Estimates, from a fitted model

Columns: ML-estimated C11 [GPa]; ML-estimated highest zone-centre phonon frequency [wavenumbers]; ML-estimated Vickers hardness [GPa]; ML-estimated enthalpy of formation from the elements [eV/atom]; ML-estimated total thermal conductivity [W/(m K)]
Zr0.85Sc0.15 is 132 196 1.48 -0.08 15.9
PbMg0.67Nb0.33O3 is 172 726 5.8 -2.08 1.59
Y7In3 is 91 171 2.18 -0.47 3.86
K3CsCr2O8 is 49.6 949 1.71 -2.10 1.47
Ti0.04Te0.96O2 is 69 805 3.86 -1.19 1.90
FeCrNd is 106 281 3.90 0.05 3.77
Mo3Sb6.72As0.28 is 187 265 4.56 -0.09 4.51
ErTi2 is 112 224 1.95 -0.04 11.1
HgS0.4Se0.6 (space group No. 216) is 71 235 0.379 -0.22 0.94
WN0.846As0.094 is 557 628 19.9 -0.28 16.0
RbMgZn3Ag3F12 is 118 563 2.67 -2.41 1.09
Dy0.2Gd0.8 is 66 119 0.69 -0.09 6.7
Cs3Mg2I4Cl3 is 32.8 303 0.68 -1.90 0.493
Al0.8Pt3.2 is 329 257 3.23 -0.58 20.6
CrNbV is 306 358 6.1 -0.04 33.2
Mn2.82Fe0.18O4 is 237 658 7.8 -2.01 4.40
TiMnNb (space group Im-3m) is 228 328 6.7 -0.11 20.4
SrTl2STe3 is 42.3 251 0.95 -0.73 0.468
Li2Bi2Gd2O7 is 112 642 4.21 -2.43 1.40
CrO is 233 433 8.6 -1.94 15.2
Tl0.97N0.03 is 39.8 137 0.224 0.03 21.7
Ti0.04Mo0.96 is 442 288 3.00 -0.03 118
MnHfO3 is 304 679 6.9 -3.11 3.96
Cs4HfCl8 is 28.9 294 0.68 -2.33 0.50
Li2ZrB4HgO10 is 124 1358 6.0 -2.57 1.93
MoC is 618 591 23.0 -0.19 130
LiNiBr3 is 45.8 322 1.05 -1.11 1.48
Si2Mn is 332 482 12.1 -0.28 10.3
FMg5O12V3 is 189 944 7.3 -2.87 3.90
Ce0.98Dy0.02B6.2 is 475 1294 30.6 -0.55 43.2
La21Cr8Ag7C12 (space group Fm-3m) is 106 491 4.15 -0.27 1.62
Ni54Mn23Pt23 is 238 260 2.33 -0.27 68